About these data: all values are estimated by a machine-learned model of the named method and are neither calculated nor measured. Some random noise has been added.

The surrogate HSE functional places the binding energy (positive if they attract) (between neutral defects) for the Mo–Sc complex (Mo_i–Sc_i) in ZB InP at 1.3 eV.
With surrogate HSE, the complex binding energy for neutral defects (isolated defects minus complex) for a F–Y defect pair (FAs–YGa) in zinc-blende GaAs is about 1.6 eV.
For a nearest-neighbor F_i–Li_La pair in hexagonal La2O3, the E_bind for neutral defects (positive means attraction) at the surrogate HSE level of theory is 0.4 eV.
Using surrogate HSE, we find that the association energy (neutral defects, positive means attraction) for an antimony-for-oxygen substitution next to an arsenic-for-cerium substitution in ceria (CeO₂) (Fm3̄m) is 5.5 eV.
